Output of a DFT surrogate for possibly hypothetical materials (not simulated directly).

crystal	theory	remark	work of separation [J/m²]
two-layer SiP slab	ML-r2SCAN+rVV10	this method failed a lab check	0.255
two-layer Re3Se4Cl slab	ML-r2SCAN+rVV10	this method failed a lab check	0.339
bilayer HfTeSe	ML-r2SCAN+rVV10	this method failed a lab check	0.287
bilayer Zr2AsTe2	ML-r2SCAN+rVV10	this method failed a lab check	0.359
two-layer Nb2AgS4 slab	ML-r2SCAN+rVV10	this method failed a lab check	0.406
two-layer NbNO slab	ML-r2SCAN+rVV10	this method failed a lab check	0.395
two-layer La2PI2 slab	ML-r2SCAN+rVV10	this method failed a lab check	0.207
two-layer Pt5AlI2 slab	ML-r2SCAN+rVV10	this method failed a lab check	0.397
bilayer CrI3	ML-r2SCAN+rVV10	this method failed a lab check	0.212
bilayer Sb2Se3	ML-r2SCAN+rVV10	this method failed a lab check	0.302
two-layer ClTe2 slab	ML-r2SCAN+rVV10	this method failed a lab check	0.334